NiCu5Zn2 in Pbam; ML-r2SCAN; longitudinal sound velocity 5.1 km s⁻¹